Machine-learning estimates, not calculations

* P63/mmc Ti3Al(10-10) on P63/mmc Co(10-11): ML-estimated r²SCAN+rVV10 work of interfacial separation 4.76 J m-2
* TiAl(101) in contact with CoO-terminated PtCoO₂(011̄1) (delafossite structure): ML-estimated r²SCAN+rVV10 (remark: this method has passed no lab check, and failed one on pairs that react) work of separation (WoS) 3.73 J m-2
* P-3m1 Zr5Te6(10-11) on Cmcm VB(010): ML-estimated r²SCAN+rVV10 work of interfacial separation 2.33 J m-2
* orthorhombic Cu₂SnTe₃(101) with a rhombohedral Sb(0001) overlayer: ML-estimated r²SCAN+rVV10 work of interfacial separation 0.5 J m-2
* Ta(110) in contact with SiO₂(100) (rutile structure): ML-estimated r²SCAN+rVV10 (remark: this method failed a lab check: a work of adhesion's change between two substrates) work of separation (WoS) 1.37 J m-2
* tetragonal RuO₂(100) with an orthorhombic Mo₂C(101) overlayer: ML-estimated r²SCAN+rVV10 work of interfacial separation 3.87 J m-2
* tetragonal MoB(001) with an orthorhombic BaAg₂(011) overlayer: ML-estimated r²SCAN+rVV10 work of interfacial separation 1.85 J m-2
* orthorhombic LaYO₃(100) with a cubic Cr(100) overlayer: ML-estimated r²SCAN+rVV10 (remark: this method failed a lab check: work of separation) work of interfacial separation 1.48 J m-2
* tetragonal AlGaAs₂(001) [zincblende (100)] with an orthorhombic RuB₂(001) overlayer: ML-estimated r²SCAN+rVV10 (remark: this method failed a lab check: work of separation) work of interfacial separation 2.09 J m-2
* cubic SrTe(100) with a tetragonal Co₂B(101) overlayer: ML-estimated r²SCAN+rVV10 (remark: this method failed a lab check: work of separation) work of interfacial separation 1.13 J m-2
* monoclinic ScTaO₄(010) with a rhombohedral CdCN₂(011̄2) overlayer: ML-estimated r²SCAN+rVV10 work of interfacial separation 1 J m-2
* orthorhombic Cu₃Al(100) with an orthorhombic NiGe(001) overlayer: ML-estimated r²SCAN+rVV10 work of interfacial separation 2.55 J m-2